Estimated by a model fitted to DFT

## beta-Ga2O3 (C2/m), I on O's site next to Nb on Ga's site
ML-estimated DFT-HSE06 results
binding energy (positive if they attract) (between neutral defects): 0.21 eV

## diamond cubic Si (Fd-3m), Ge on Si's site next to interstitial Mn
ML-estimated DFT-HSE06 results
binding energy (positive if they attract) (between neutral defects): 0.02 eV

## 4H-silicon carbide, diffusion of C-site Cd via C vacancies, net charge 0
ML-estimated DFT-r2SCAN results
migration barrier: 5.06 eV

## zincite (zinc oxide), defect pair of Li incorporated on the Zn sublattice and K incorporated on the Zn sublattice
surrogate DFT-HSE06 results
remark: shallow levels aren't counted
transition level above valence band (+1/0): 0.19 eV

## 2H-aluminum nitride, defect pair of Zn incorporated on the Al sublattice and P incorporated on the Al sublattice
ML-DFT-HSE06 results
binding energy (positive if they attract) (between neutral defects): 3.44 eV

## baddeleyite (zirconium dioxide), defect pair of interstitial Cu and As incorporated on the Zr sublattice
surrogate DFT-HSE06 results
binding energy (positive if they attract) (As_Zr(-1) + Cu_i(+1) → As_Zr–Cu_i(0)): 0.95 eV

## m-hafnia, defect pair of interstitial Li and interstitial Li
ML-predicted DFT-HSE06 results
binding energy (positive if they attract) (Li_i(+1) + Li_i(+1) → Li_i–Li_i(+2)): -0.1 eV

## antiferrodistortive STO, defect pair of S incorporated on the O sublattice and Ga incorporated on the Ti sublattice
estimated DFT-HSE06 results
remark: shallow levels aren't counted
transition level above valence band (+6/+5): 0.22 eV